Machine-learning estimates, not calculations

tetragonal ZnGeP2(110)/monoclinic As2Te3(001) junction by ML-predicted r²SCAN+rVV10 -> work of separation 0.46 J/m²
Im-3m W(111) on P-421c Pd4Se(001) by ML-predicted r²SCAN+rVV10 -> work of separation 5.07 J/m²
C15 ScNi2(100)/ε-Cu15Si4(100) junction by ML-predicted r²SCAN+rVV10 -> work of separation 3.87 J/m²
hexagonal ZrNi3(10-10)/rhombohedral RbPrSe2(10-11) junction by ML-predicted r²SCAN+rVV10 (remark: this method failed a lab check: work of separation) -> work of separation 1.14 J/m²
cubic YZn(110)/monoclinic Ni3Sn4(001) junction by ML-predicted r²SCAN+rVV10 -> work of separation 2.42 J/m²
tetragonal Nb5Si3(101)/orthorhombic Ta3N5(001) junction by ML-predicted r²SCAN+rVV10 (remark: this method failed a lab check: work of separation) -> work of separation 3.35 J/m²
hexagonal Zr(0001)/cubic TiRu(111) junction by ML-predicted r²SCAN+rVV10 -> work of separation 4.68 J/m²
Fm-3m Rh(110) on I4/mcm TiSb2(101) by ML-predicted r²SCAN+rVV10 -> work of separation 3.84 J/m²
P63/m Nb3Se4(10-10) on C2/m Ni3Sn4(20-1) by ML-predicted r²SCAN+rVV10 -> work of separation 1.42 J/m²
P4/mbm Nb3Si2(110) on Fm-3m Al(110) by ML-predicted r²SCAN+rVV10 -> work of separation 3.57 J/m²
fcc Ag(100)/tetragonal BaSe3(001) junction by ML-predicted r²SCAN+rVV10 (remark: this method failed a lab check: work of separation) -> work of separation 1.19 J/m²
tetragonal NbPd3(001)/hexagonal ScB2(0001) junction by ML-predicted r²SCAN+rVV10 -> work of separation 5.72 J/m²